InxGa1−xSb (x = 0.3125)/Sn, pseudomorphic on GaSb(110) was studied in ML-HSE06 + SOC (remark: this method failed a lab check), where its ΔE_c (Sn relative to In0.3125Ga0.6875Sb) equals -0.20 eV.
Within ML-HSE06 + SOC, InxGa1−xAs (x = 0.375)/InxGa1−xAs (x = 0.4375), pseudomorphic on GaAs(110) (remark: this method failed a lab check) is found to have a ΔE_c (In0.4375Ga0.5625As relative to In0.375Ga0.625As) of -0.01 eV.